Estimates from a network trained on simulations (not calculations)

Compound, Space group, Theory, Result
F3KMoO2, Imma, ML-r2SCAN shifted to the HSE06 gap, birefringence at 589 nm 0.25
Ta2Hf3Ge, R-3m, ML-r2SCAN meta-GGA, mean interband ε2 from 800 to 2500 nm 43